Machine-learning estimates, not calculations

- hexagonal NbN(10-10) on A15 Nb3Au(110): ML-estimated r²SCAN+rVV10 W_sep 4.3 J/m²
- cubic AlAs(110) on rhombohedral KHoS2(0001): ML-estimated r²SCAN+rVV10 W_sep 0.2 J/m²
- cubic Yb(111) on benitoite-type BaTiSi3O9(0001): ML-estimated r²SCAN+rVV10 (remark: this method failed a lab check: work of separation) W_sep 1.6 J/m²
- tetragonal Ta4N5(001) on cubic SrS(100): ML-estimated r²SCAN+rVV10 (remark: this method failed a lab check: work of separation) W_sep 0.9 J/m²
- Hf(0001)/TaSi2(10−11) (C40 type): ML-estimated r²SCAN+rVV10 (remark: this method has passed no lab check, and failed one on pairs that react) W_sep 3.9 J/m²
- orthorhombic YGe3(010) on hexagonal MgTe(11-20): ML-estimated r²SCAN+rVV10 (remark: this method failed a lab check: work of separation) W_sep 0.7 J/m²
- trigonal SrMg2As2(0001) on β-BaO2H2(001): ML-estimated r²SCAN+rVV10 W_sep 1.1 J/m²
- chalcopyrite MgGeP2(110) on tetragonal PrOCl(001): ML-estimated r²SCAN+rVV10 W_sep 0.4 J/m²
- Ga(010)/WO3(−101) (monoclinic tungsten trioxide type): ML-estimated r²SCAN+rVV10 (remark: this method failed a lab check: a work of adhesion's change between two substrates) W_sep 0.9 J/m²
- orthorhombic Pd7Se4(010) on cubic Fe(100): ML-estimated r²SCAN+rVV10 W_sep 2.7 J/m²
- trigonal Li2ZrF6(10-10) on tetragonal HgCdTe2(100) [zincblende (110)]: ML-estimated r²SCAN+rVV10 W_sep 0.2 J/m²
- hcp Os(0001) on trigonal La2O3(0001): ML-estimated r²SCAN+rVV10 (remark: this method failed a lab check: work of separation) W_sep 1.2 J/m²